# ML estimates (not simulated directly)

Task: estimate the ML-r2SCAN result for Ca$_2$Au$_2$Zn$_3$ (space group C2/m).
Answer: electrical resistivity at 300 K 19.1 μΩ·cm

Task: estimate the ML-r2SCAN result for VMoC (space group P2$_1$2$_1$2).
Answer: electrical resistivity at 300 K 31.6 μΩ·cm

Q: What does ML-r2SCAN give for Ho$_2$Sc$_3$S$_6$ (space group C2/m)?
A: The electrical resistivity at 300 K is 27.1 μΩ·cm.

Task: estimate the ML-r2SCAN result for Sr$_2$PdZn (space group P2$_1$/m).
Answer: electrical resistivity at 300 K 20.6 μΩ·cm

Q: What does ML-PBEsol give for PaTi$_7$Cu$_8$Ge$_8$ (space group P$\bar{6}$m2)?
A: The electrical resistivity at 300 K is 92 μΩ·cm.

Task: estimate the ML-r2SCAN result for ordered Hf$_{0.5}$Zr$_{0.5}$C (space group P4/mmm).
Answer: electrical resistivity at 300 K 15.6 μΩ·cm

Task: estimate the ML-r2SCAN result for Pr2Ni2Mn (space group Immm).
Answer: electrical resistivity at 300 K 81 μΩ·cm

Q: What does ML-r2SCAN give for ordered Hf$_{2.5}$Zr$_{0.5}$C$_2$ (space group C2/m)?
A: The electrical resistivity at 300 K is 61 μΩ·cm.

Task: estimate the ML-PBEsol result for Sr$_4$Pd$_5$Cu$_5$ (space group Cmcm).
Answer: electrical resistivity at 300 K 15.0 μΩ·cm

Task: estimate the ML-r2SCAN result for RuPt$_5$ (space group C2/m).
Answer: electrical resistivity at 300 K 19.2 μΩ·cm

Task: estimate the ML-PBEsol result for Cr$_4$Cd$_5$Cu$_6$ (space group Imma).
Answer: electrical resistivity at 300 K 31.1 μΩ·cm

Task: estimate the ML-r2SCAN result for SmCoAsO (space group P4/nmm).
Answer: electrical resistivity at 300 K 32.5 μΩ·cm